Machine-learning estimates, not calculations

With ML-r2SCAN+rVV10, we obtain for Fd-3m PrPt2(110) on P4/mbm Nb3B2(110) an ideal work of separation of 4.05 J m⁻².